Predictions of a model fitted to DFT (not first-principles results).

Formula, Symmetry, System, Functional, Remark, Result
amorphous P6Se94, -, -, ML-r²SCAN with HSE06's shift, a learned potential made the glass; this method failed a lab check, estimated Tauc gap energy ET 1.5 eV
K2CdAg5P13, C2, Na dopant on a K site, ML-r²SCAN+rVV10 with HSE06 band edges, further charges may be stable, (−/0) level relative to the valence band maximum 1.3 eV